Machine-learning estimates for materials that may not exist (not first-principles results)

Formula, Symmetry, Theory, Result
monoclinic SrSc7Ga9Fe7Pd9, "C2/m, No. 12", "ML-r²SCAN, quasi-harmonic to first order", mean linear thermal expansion coefficient at 300 K from r2SCAN 12 ×10⁻⁶ K⁻¹
Th3Si4, P42/mnm, ML-DFT-r2SCAN, αV/3 at 300 K 9 ×10⁻⁶ K⁻¹
hexagonal Cr3FeAg4As5, "P63/mmc, No. 194", "ML-r²SCAN, quasi-harmonic to first order", mean linear thermal expansion coefficient at 300 K from r2SCAN 17 ×10⁻⁶ K⁻¹
Cd3BeSe4, Cmce, "ML-r²SCAN, quasi-harmonic to first order", mean linear thermal expansion coefficient at 300 K from r2SCAN 7 ×10⁻⁶ K⁻¹
GaTi3C2, C2/m, "ML-r²SCAN, quasi-harmonic to first order", mean linear thermal expansion coefficient at 300 K from r2SCAN 7 ×10⁻⁶ K⁻¹
In2Zn, Pnma, "ML-r²SCAN, quasi-harmonic to first order", mean linear thermal expansion coefficient at 300 K from r2SCAN 24 ×10⁻⁶ K⁻¹
AgAl3Ge2Se2, P-4m2, ML-DFT-r2SCAN, αV/3 at 300 K 6 ×10⁻⁶ K⁻¹
rhombohedral Ta8WN9, "R3m, No. 160", "ML-r²SCAN, quasi-harmonic to first order", mean linear thermal expansion coefficient at 300 K from r2SCAN 5 ×10⁻⁶ K⁻¹